These calculated values have been blurred a little, so none is exact.

Q: What is the approximate r²SCAN vacancy–solute binding energy (positive values indicate attraction) for the indium–vacancy pair moving on the copper sublattice in cubic Cu (Fm-3m, fcc)? A: about 0.33 eV.
Evaluating the unrelaxed work of separation W_sep for monolayer GaTe on Ti(10-10) (remark: the sheet didn't stay whole) with approximate r2SCAN+rVV10 gives about 4.5 J m-2.
We consider the carbon–carbon complex (C_O–C_O) in bixbyite In2O3 (Ia-3) (remark: a level of C_O–C_O may be missing), for which the approximate HSE06 E_bind for neutral defects (energy released on pairing) is 5.71 eV.
Applied to Si on Sb's site next to a vacancy of Sb in zinc-blende GaSb (F-43m) (remark: Si_Sb–v_Sb can rearrange into a lower defect; v_Sb can rearrange into a lower defect), approximate HSE06 gives the E_bind for neutral defects (energy released on pairing) as 1.37 eV.
Our approximate HSE06 estimate of the E(Ge site, 1st atomic layer of Ge) − E(main interface site) for Al in place of Ge or Si at the interface of Ge on Si0.25Ge0.75(001) (1.59×10¹⁴ per cm²) (remark: the alloy is an ordered stand-in) is about 0.0 eV.
For a system consisting of the beryllium–magnesium complex (Be_Ga–Mg_Ga) in wurtzite GaN, the approximate r²SCAN metastable (0/−) charge transition level above the VBM is 0.02 eV.
